Estimates only: a machine-learned model predicted what each named method would give, and no value below is a calculation or measurement. Some random noise has been added.

The short answer is that the ML-estimated r2SCAN interface segregation energy (referenced to the dopant inside the semiconductor, negative if the best interface site attracts it) for an interface between amorphous Ca0.8Ge0.2O1.2 and SiGe(001) containing a single Se atom replacing Si (remark: an idealized interface; a learned potential made the glass) is -1.0 eV.
For a system consisting of a nearest-neighbor Pt_Si–Zr_i pair in 4H-CSi (P63mc), the ML-estimated HSE06 binding energy (positive if they attract) (between neutral defects) is 4.9 eV.
We consider a single H atom replacing Se and one Si atom in place of a host Se atom side by side in 1L WSe2 (remark: all defects neutral), for which the ML-estimated HSE06 defect-defect binding energy is 1.0 eV.
If you need the binding energy Eb (energy released on pairing) for neutral pair from neutral constituents for a pair made of Cd on a lattice site and Mo on a lattice site in diamond cubic Si, ML-estimated HSE06 gives 0.3 eV.
ML-estimated HSE06 | the Si-Sb pair (Si_O–Sb_O) in hexagonal lanthanum oxide | complex binding energy for neutral pair from neutral constituents (energy released on pairing) | 0.60 eV
In ML-estimated HSE06, the binding energy (energy released on pairing) for neutral defects associated with Sb on O's site next to interstitial Mo in Cu2O (Pn-3m) is 1.8 eV.
This section concerns the defect in α-Ge made by adding one Nb atom in an interstitial position to a cluster of three Bi substituted next to a vacancy (remark: all defects neutral), whose incremental interstitial binding energy in ML-estimated HSE06 is about 1.6 eV.
For reference, the ML-estimated r2SCAN work of adhesion (energy per area to part the interface into relaxed surfaces, leaving the impurity where the energy is lower) for Cr(110) on Fe2P-type Pd2Si(11-21) with 12.2 atoms/nm² of B between them (remark: not checked against measurements) is 2.4 J/m².
Going by ML-estimated HSE06, the Eb for neutral pair from neutral constituents (positive = bound) for nitrogen at the oxygen position paired with a native oxygen interstitial (N_O–O_i) in monoclinic InGaZnO4 (IGZO) (P2/m, ordered alloy) should be about 1.1 eV.
The ML-estimated HSE06 data give the binding energy (neutral pair from neutral constituents, positive if bound) for interstitial Ag next to interstitial Au in fluorite calcium fluoride as 3.83 eV.
Going by ML-estimated HSE06, the binding energy Eb for neutral pair from neutral constituents (positive = bound) for the silicon–antimony complex (SiZr–SbZr) in baddeleyite (zirconium(IV) oxide) should be about 0.87 eV.
The ML-estimated r2SCAN functional places the dopant segregation energy (positive if the dopant prefers the semiconductor interior to every interface site) for C at a site normally held by Ge at the interface of Ge(111) with an overlayer of Mo3Ge (A15) (remark: an idealized interface) at -1.8 eV.
